Estimates for ideal, clean interfaces

At the ML-estimated r2SCAN+rVV10 level, NdCd (111) [Pm-3m] deposited on TaSi₂ (10-10) [P6₄22] shows a work of separation of 3 J m-2.